amorphous Si0.8Mg0.2O1.63N0.18/GaN heterojunction by ML-r2SCAN with hybrid band edges (remark: a learned potential made the glass; this method failed a lab check) -> electron barrier 3.5 eV
MgGe3O6 [Cmmm] by ML-r2SCAN -> mean lattice thermal conductivity with one isotope of each element at 300 K by the Boltzmann equation in r2SCAN 8 W/(m K)
film of Ir3Zn on amorphous ZrO2 by ML-r2SCAN (remark: a learned potential made the glass) -> unrelaxed work of separation 1.8 J/m²
I-42d CuInTe2(110) on Cc Cu2SnS3(010) by ML-r2SCAN+rVV10 with HSE06 band edges -> valence offset (film less substrate) 0.2 eV
In0.25Ga0.75As0.6875Sb0.3125/Cd0.25Mg0.75S0.3125Se0.6875 interface, (001) orientation, at the in-plane lattice constant of Cd0.375Mg0.625S0.125Se0.6875Te0.1875 by ML-HSE06 + spin-orbit coupling (remark: this method failed a lab check) -> electron barrier from the first layer into the second 0.6 eV
NbC(100) contact to 1L-PtSe2 by ML-r2SCAN+rVV10 -> unrelaxed work of separation 1.0 J/m²
NbN(110) contact to 1L-MoS2 by ML-r2SCAN+rVV10 with HSE06 band edges (remark: this method failed a lab check) -> electron barrier 0.4 eV
a-(Ga2O3)0.25(GeO2)0.387(SnO2)0.2(WO3)0.163 by ML-r2SCAN with HSE06's shift (remark: a learned potential made the glass; this method failed a lab check) -> estimated Tauc gap 4.0 eV